Machine-learning estimates, not calculations

Q: What does ML-predicted r2SCAN+rVV10 give for CuBSe2(101) on a SnO(001) substrate?
A: The interface separation energy is 0.6 J/m^2.